None of the values below was calculated or measured; each is a machine-learned estimate of what the named method would yield. Some random noise has been added.

Result for substitutional phosphorus at the interface of PtSi on Ge(111) (remark: an idealized interface), ML-DFT-r2SCAN level, dopant segregation energy: about -0.8 eV.
For reference, the ML-DFT-HSE06 binding energy (positive if they attract) (between neutral defects) for a lithium–boron defect pair (Li(i)–B(Si)) in zinc-blende SiGe (F-43m, #216, long-range-ordered alloy) is 1.07 eV.
In this work, the pair binding energy for neutral pair from neutral constituents (positive if bound) for the Ti-vacancy pair (Tiᵢ–v_Ge) in α-Ge at the ML-DFT-HSE06 level is 2.9 eV.
Modelling a vacancy of La next to Au on La's site in hexagonal La2O3 (P-3m1) with ML-DFT-HSE06, one finds that the pair binding energy for neutral pair from neutral constituents (> 0 is attractive) is -0.3 eV.
Density functional theory with ML-DFT-r2SCAN puts the interface segregation energy (referenced to the dopant inside the semiconductor, negative if the best interface site attracts it) for sodium at an interstitial site at the Ge(100) face beneath a layer of FeGe (remark: an idealized interface) at about -2.0 eV.
The binding energy of the complex (positive means attraction) for neutral defects for a defect pair of H incorporated on the O sublattice and Zn at an interstitial site in anatase TiO2 (I41/amd, #141), according to ML-DFT-HSE06, is 1.33 eV.
Evaluating the binding energy (positive if they attract) (between neutral defects) for the Moᵢ–Cᵢ pair in GaSb with ML-DFT-HSE06 gives about 2.1 eV.
For reference, the ML-DFT-r2SCAN dopant segregation energy for the Lu5Si3/Si(100) heterointerface hosting tellurium at a site normally held by Si (remark: an idealized interface) is -2.24 eV.
Evaluating the interface segregation energy (lowest-energy interface site minus semiconductor bulk site) for WP2 on Si(111) with substitutional tellurium on the Si site at the interface (remark: an idealized interface) with ML-DFT-r2SCAN gives -1.4 eV.
In this work, the E$_b$ (neutral defects, energy released on pairing) for O-site P adjacent to interstitial Al (P$_\text{O}$–Al$_\text{i}$) in C-type scandium oxide at the ML-DFT-HSE06 level is about 3.93 eV.
ML-DFT-HSE06 | a pair made of a vacancy on the Ga sublattice and C in an interstitial position in GaP | binding energy (positive if they attract) (between neutral defects) | 3.8 eV
The predicted impurity-modified work of separation for Cr(110) on TaN(10-10) (tungsten carbide structure) with chlorine at a coverage of 0.67 ML trapped beneath the film (remark: not checked against measurements), using ML-DFT-r2SCAN, is 0.0 J/m^2.
